crystal & space group & theory & hole effective mass m$_{h}$* [m₀] \\
\hline
C$_{10}$H$_{21}$Cl$_{2}$P$_{3}$OPt & P$\bar{1}$ & ML-r2SCAN+rVV10 & 14.1 \\
MnCr$_{2}$SnO$_{6}$ & R3 & ML-r2SCAN+U & 6.2 \\
Cs2OsF6 & P-3m1 & ML-r2SCAN meta-GGA & 37 \\
FrBa$_{2}$Ni$_{2}$F$_{9}$ & R3m & ML-r2SCAN+U & 14.2 \\
Ge2H12N2O16S3U2 & P1 & ML-r2SCAN+rVV10 & 17.5 \\
RbTh2(PO4)3 & C2/c & ML-r2SCAN meta-GGA & 5.2 \\
C$_{6}$H$_{10}$Zr$_{2}$O$_{2}$ & P6$_{3}$ & ML-r2SCAN+rVV10 & 4.2 \\
Na$_{2}$SrGeCl$_{6}$ & R3 & ML-r2SCAN+rVV10 & 5.8 \\
HfTaSbO$_{6}$ & P$\bar{3}$1c & ML-r2SCAN meta-GGA & 0.55 \\
ordered Cs$_{0.5}$Rb$_{0.25}$K$_{0.25}$I & P2/m & ML-r2SCAN+rVV10 & 2.67 \\
La4MnSe7 & Cm & ML-r2SCAN meta-GGA & 1.39 \\
PCl$_{5}$ & P6$_{3}$/mmc & ML-r2SCAN+rVV10 & 3.9 \\